Estimates for ideal, clean interfaces

formula; method; remark; W_sep [J m-2]
Ni(001) on ThO2(111) (fluorite structure); surrogate r2SCAN+rVV10; this method failed a lab check: a work of adhesion's change between two substrates; 1.56
film of tetragonal ScVO4 (101) on cubic SrF2 (110); surrogate r2SCAN+rVV10; -; 0.95
film of hexagonal Be (10-11) on hexagonal CdSe (10-10); surrogate r2SCAN+rVV10; this method failed a lab check: work of separation; 0.87
film of fcc Pt (110) on cubic IrP3 (110); surrogate r2SCAN+rVV10; this method failed a lab check: work of separation; 4.35
film of cubic LaH2 (111) on rhombohedral CdCN2 (01-12); surrogate r2SCAN+rVV10; this method failed a lab check: work of separation; 1.2
film of tetragonal HfO2 (001) on scheelite-type HfGeO4 (001); surrogate r2SCAN+rVV10; -; 2.27
film of tetragonal TaTe4 (100) on cubic SrTe (100); surrogate r2SCAN+rVV10; this method failed a lab check: work of separation; 0.34
film of cubic HfRu (111) on rhombohedral PtTe (0001); surrogate r2SCAN+rVV10; -; 2.37